Surrogate-model predictions

Calculations on a vacancy–chlorine defect pair (V(As)–Cl(As)) in cubic AlAs with ML-HSE06 yield an E_b (Cl(As)⁺² + V(As)⁻¹ → (Cl(As)–V(As))⁺¹, > 0 is attractive) of 1.31 eV.

With estimated HSE06, we obtain for F on S's site next to Mg on Mo's site in 2H-MoS2 (space group P63/mmc) an E_b (F(S)⁺¹ + Mg(Mo)⁻² → (F(S)–Mg(Mo))⁻¹, > 0 is attractive) of 2.14 eV.

Calculations on Y on W's site next to interstitial Cu in 2H-WS2 (space group P63/mmc) with ML-estimated HSE06 yield an E_b (Fermi level at the valence band maximum, > 0 is attractive) of 0.67 eV.

With ML-HSE06, we obtain for As on O's site next to Zr on Sn's site in rutile SnO2 (space group P42/mnm) an E_b (neutral pair from neutral constituents, > 0 is attractive) of 0.07 eV.

With estimated HSE06, we obtain for a nitrogen–fluorine defect pair (N(Ge)–F(Ge)) in alpha-Ge an E_b (F(Ge)⁺¹ + N(Ge)⁺¹ → (F(Ge)–N(Ge))⁺², > 0 is attractive) of 2.58 eV.

With ML-HSE06, we obtain for a chromium–vacancy defect pair (Cr(i)–V(Si)) in sinoite (Si2N2O) an E_b (V(Si)⁻¹ + Cr(i)⁺¹ → (V(Si)–Cr(i))⁰, > 0 is attractive) of 5.2 eV.

Calculations on an aluminum–manganese defect pair (Al(i)–Mn(Al)) in wurtzite AlN (space group P6_3mc) with ML-predicted HSE06 yield an E_b (Mn(Al)⁻¹ + Al(i)⁰ → (Mn(Al)–Al(i))⁻¹, > 0 is attractive) of 1.82 eV.

Calculations on a carbon–beryllium defect pair (C(Al)–Be(Al)) in alpha-Al2O3 (space group R-3c) with ML-HSE06 yield an E_b (Be(Al)⁺¹ + C(Al)⁺² → (Be(Al)–C(Al))⁺³, > 0 is attractive) of 0.58 eV.

Calculations on Li on Mg's site next to Re on Mg's site in MgO (space group Fm-3m) with ML-HSE06 yield an E_b (Li(Mg)⁻¹ + Re(Mg)⁺³ → (Li(Mg)–Re(Mg))⁺², > 0 is attractive) of 1.36 eV.

Calculations on a vacancy–scandium defect pair (V(O)–Sc(Zn)) in B4 ZnO with ML-estimated HSE06 yield an E_b (neutral pair from neutral constituents, > 0 is attractive) of -0.37 eV.

Calculations on a tin–tin defect pair (Sn(La)–Sn(Al)) in rhombohedral perovskite LaAlO3 with ML-predicted HSE06 yield an E_b (Sn(Al)⁺¹ + Sn(La)⁺¹ → (Sn(Al)–Sn(La))⁺², > 0 is attractive) of 0.04 eV.

With surrogate HSE06, we obtain for a fluorine–nitrogen defect pair (F(i)–N(Si)) in 3C-SiC (space group F-43m) an E_b (N(Si)⁺¹ + F(i)⁺¹ → (N(Si)–F(i))⁺², > 0 is attractive) of 0.62 eV.

Calculations on a phosphorus–aluminum defect pair (P(O)–Al(Hf)) in polar orthorhombic HfO2 (space group Pca2_1) with surrogate HSE06 yield an E_b (Fermi level in the middle of the gap, > 0 is attractive) of 0.47 eV.

Calculations on a tin–gallium defect pair (Sn(Si)–Ga(N)) in beta-Si3N4 with estimated HSE06 yield an E_b (Ga(N)⁺⁴ + Sn(Si)⁰ → (Ga(N)–Sn(Si))⁺⁴, > 0 is attractive) of 1.55 eV.

With ML-HSE06, we obtain for Ca on Zr's site next to a vacancy of Zr in monoclinic ZrO2 (space group P21/c) an E_b (Ca(Zr)⁻² + V(Zr)⁰ → (Ca(Zr)–V(Zr))⁻², > 0 is attractive) of 0.68 eV.

Calculations on a niobium–sodium defect pair (Nb(Zn)–Na(Zn)) in zinc-blende ZnS with estimated HSE06 yield an E_b (neutral pair from neutral constituents, > 0 is attractive) of 3.06 eV.

Calculations on Sc on W's site next to interstitial N in 2H-WSe2 (space group P63/mmc) with ML-HSE06 yield an E_b (Fermi level at the conduction band minimum, > 0 is attractive) of 0.17 eV.

Calculations on a niobium–gallium defect pair (Nb(In)–Ga(P)) in zinc-blende InP (space group F-43m) with ML-estimated HSE06 yield an E_b (Ga(P)⁰ + Nb(In)⁺² → (Ga(P)–Nb(In))⁺², > 0 is attractive) of 0.69 eV.

With surrogate HSE06, we obtain for a sulfur–phosphorus defect pair (S(As)–P(Ga)) in cubic GaAs an E_b (Fermi level in the middle of the gap, > 0 is attractive) of 0.44 eV.

Calculations on a lithium–molybdenum defect pair (Li(i)–Mo(Ga)) in wurtzite GaN (space group P6_3mc) with estimated HSE06 yield an E_b (neutral pair from neutral constituents, > 0 is attractive) of 0.41 eV.

Calculations on an yttrium–tungsten defect pair (Y(Ga)–W(Ga)) in monoclinic Ga2O3 with ML-HSE06 yield an E_b (W(Ga)⁺² + Y(Ga)⁰ → (W(Ga)–Y(Ga))⁺², > 0 is attractive) of 0.03 eV.

With surrogate HSE06, we obtain for a carbon–selenium defect pair (C(i)–Se(P)) in zinc-blende GaP (space group F-43m) an E_b (Fermi level in the middle of the gap, > 0 is attractive) of 0.33 eV.

Calculations on a magnesium–calcium defect pair (Mg(Y)–Ca(Y)) in cubic Y2O3 with surrogate HSE06 yield an E_b (Ca(Y)⁻¹ + Mg(Y)⁺¹ → (Ca(Y)–Mg(Y))⁰, > 0 is attractive) of 0.79 eV.

With surrogate HSE06, we obtain for a carbon–sodium defect pair (C(i)–Na(Ti)) in rutile (TiO2) an E_b (Na(Ti)⁻³ + C(i)⁺¹ → (Na(Ti)–C(i))⁻², > 0 is attractive) of 0.56 eV.

Calculations on a phosphorus–fluorine defect pair (P(O)–F(O)) in indium gallium zinc oxide InGaZnO4 (space group P2/m) (ordered alloy phase) with surrogate HSE06 yield an E_b (F(O)⁺¹ + P(O)⁺³ → (F(O)–P(O))⁺⁴, > 0 is attractive) of -0.82 eV.

Calculations on Fe on Si's site next to interstitial Na in α-quartz SiO2 (space group P3221) with estimated HSE06 yield an E_b (Fermi level at the valence band maximum, > 0 is attractive) of -0.74 eV.

Calculations on a sodium–fluorine defect pair (Na(Cd)–F(Te)) in zinc-blende CdTe with ML-HSE06 yield an E_b (neutral pair from neutral constituents, > 0 is attractive) of 2.55 eV.

With estimated HSE06, we obtain for a silicon–arsenic defect pair (Si(B)–As(B)) in h-BN (space group P6_3/mmc) an E_b (As(B)⁰ + Si(B)⁻¹ → (As(B)–Si(B))⁻¹, > 0 is attractive) of 0.97 eV.

With ML-estimated HSE06, we obtain for Ca on Zr's site next to Sr on Hf's site in HfZrO4 (space group Pc) (an ordered alloy) an E_b (Fermi level at the host's own trapped hole's level, > 0 is attractive) of 0.61 eV.

Calculations on a vacancy–bismuth defect pair (V(Ge)–Bi(Ge)) in zinc-blende Si0.5Ge0.5 (ordered alloy phase) with ML-HSE06 yield an E_b (Bi(Ge)⁺¹ + V(Ge)⁻² → (Bi(Ge)–V(Ge))⁻¹, > 0 is attractive) of 1.22 eV.

Calculations on interstitial Cl next to interstitial Cr in diamond cubic Si (space group Fd-3m) with ML-HSE06 yield an E_b (Cl(i)⁺¹ + Cr(i)⁺¹ → (Cl(i)–Cr(i))⁺², > 0 is attractive) of 0.14 eV.

With estimated HSE06, we obtain for Br on O's site next to interstitial Mn in alpha-quartz GeO2 (space group P3121) an E_b (Br(O)⁺¹ + Mn(i)⁰ → (Br(O)–Mn(i))⁺¹, > 0 is attractive) of 0.32 eV.